compound  space group  method  result
ScRh2Na3Se6  C2/m  ML-r2SCAN shifted to the HSE06 gap  birefringence (λ = 589 nm) 1.0
RbLaO2(0001) grown on KNdTe2(0001)  -  ML-r2SCAN+rVV10  interfacial dipole energy -1.0 eV